Estimates for ideal, clean interfaces

We ran ML-estimated r2SCAN+rVV10 on KMgF₃(110) covered by Re(0001) (remark: this method failed a lab check: a work of adhesion's change between two substrates) and found that its interface separation energy is 0.58 J/m2.

When NbRu(111) on a ZnF₂(110) substrate is calculated with ML-estimated r2SCAN+rVV10 (remark: this method failed a lab check: work of separation), the work of separation per unit area is 1.59 J/m2.

We ran ML-estimated r2SCAN+rVV10 on ZnCl₂(100) on a Sr₃As₄(010) substrate and found that its work of separation per unit area is 1.06 J/m2.

We ran ML-estimated r2SCAN+rVV10 on NaTaO₃(120) covered by Ba(110) (remark: this method failed a lab check: a work of adhesion's change between two substrates) and found that its interface separation energy is 1.08 J/m2.

When TbAs(100) on a LuPd(100) substrate is calculated with ML-estimated r2SCAN+rVV10, the work of separation per unit area is 2.05 J/m2.

We ran ML-estimated r2SCAN+rVV10 on Hf(0001) on a TbZn(111) substrate and found that its work of separation per unit area is 2.78 J/m2.

We ran ML-estimated r2SCAN+rVV10 on Zr₅Te₄(110) on a Nb₂C(100) substrate and found that its work of separation per unit area is 2.21 J/m2.

When F-43m BP(100) on I4/mmm Cs2HgO2(001) is calculated with ML-estimated r2SCAN+rVV10, the work of separation per unit area is 3.53 J/m2.

When Zr₅Al₃C(101̄0) on an In(101) substrate is calculated with ML-estimated r2SCAN+rVV10, the work of separation per unit area is 2.17 J/m2.

When YSi(010) on a PtTe(0001) substrate is calculated with ML-estimated r2SCAN+rVV10, the work of separation per unit area is 1.51 J/m2.

When Mo₂B(101) on a CdF₂(110) substrate is calculated with ML-estimated r2SCAN+rVV10 (remark: this method failed a lab check: work of separation), the work of separation per unit area is 2.17 J/m2.

We ran ML-estimated r2SCAN+rVV10 on TlInS₂(0001) on a CuGaSe₂(101) substrate and found that its work of separation per unit area is 0.34 J/m2.